| Crystal | Method | Remark | Energy of formation per atom [eV atom⁻¹] |
|---|---|---|---|
| amorphous Al68Ta27Si5 oxide | ML-r2SCAN meta-GGA | a learned potential made the glass | -3.1 |
| melt-quenched amorphous Ge₀.₅₇Sc₀.₄₃O₁.₇₈ | ML-r2SCAN meta-GGA | a learned potential made the glass | -2.7 |